A fitted model's guesses.

* KNiAsO4 (No. 33): ML-r2SCAN+U predicted logarithmic volume derivative of the minimum direct bandgap -1.1 eV
* Ca3GeH2 (No. 63): ML-r²SCAN predicted logarithmic volume derivative of the minimum direct bandgap 0.5 eV
* TlAl3As4 (No. 121): ML-r2SCAN+rVV10 predicted logarithmic volume derivative of the minimum direct bandgap -5.3 eV
* potassium cobalt trifluoride (KCoF3) (No. 2): ML-r2SCAN+U predicted logarithmic volume derivative of the minimum direct bandgap 1.1 eV
* CuCoP2O7 (No. 1): ML-r2SCAN+U predicted logarithmic volume derivative of the minimum direct bandgap 0.8 eV
* SrCa26F54 (No. 225): ML-r²SCAN predicted logarithmic volume derivative of the minimum direct bandgap -4.9 eV
* SrMg14MnO16 (No. 47): ML-r2SCAN+U predicted logarithmic volume derivative of the minimum direct bandgap -3.4 eV
* As2TeO7 (P-1): ML-r²SCAN predicted logarithmic volume derivative of the minimum direct bandgap -0.8 eV
* SrSiWO6 (No. 149): ML-r²SCAN predicted logarithmic volume derivative of the minimum direct bandgap -0.7 eV
* AgCuGa2Se4 (No. 82): ML-r2SCAN+rVV10 predicted logarithmic volume derivative of the minimum direct bandgap -3.6 eV
* Ba2(CO3)F2 (Pbcn): ML-r²SCAN predicted logarithmic volume derivative of the minimum direct bandgap -2.2 eV
* Ag2SnF6 (No. 136): ML-r²SCAN predicted logarithmic volume derivative of the minimum direct bandgap 2.9 eV
* Ca4InO(BO3)3 (No. 23): ML-r²SCAN predicted logarithmic volume derivative of the minimum direct bandgap -6.4 eV
* ordered BaNiSe0.5S1.5 (No. 1): ML-r2SCAN+rVV10 predicted logarithmic volume derivative of the minimum direct bandgap 1.7 eV
* LiCu5I6 (No. 31): ML-r2SCAN+rVV10 predicted logarithmic volume derivative of the minimum direct bandgap -2.2 eV
* C8H8O14V2Sn4 (P21/c): ML-r2SCAN+rVV10 predicted logarithmic volume derivative of the minimum direct bandgap 1.8 eV